Machine-learning estimates, not calculations

1. m-HfO$_{2}$, Hf vacancy neighboring substitutional Y on the Hf site (V$_{\mathrm{Hf}}$–Y$_{\mathrm{Hf}}$): surrogate HSE06 (remark: shallow levels aren't counted) transition level above valence band (0/-1) 1.11 eV
2. α-Al$_{2}$O$_{3}$, Mn in an interstitial position neighboring Li in an interstitial position (Mn$_{\mathrm{i}}$–Li$_{\mathrm{i}}$): surrogate HSE06 (remark: shallow levels aren't counted) transition level above valence band (+4/+3) 1.41 eV